ML-r2SCAN predicts that V3CuC16 in No. 10 has a bulk modulus of 223 GPa.
ML-HSE06 gives CaY2SnO6 in No. 148 a predicted electronic band gap of 5.6 eV.